monoclinic PtVSbS6 (P21, No. 4) by ML-r²SCAN => estimated band-gap energy 0.5 eV
orthorhombic Bi2Al4O9 (Pbam, No. 55), Si atom occupying an Al lattice site (Si_Al) by ML-HSE06 (remark: further charges may be stable) => (0/-1) thermodynamic transition level above the valence band edge 4.0 eV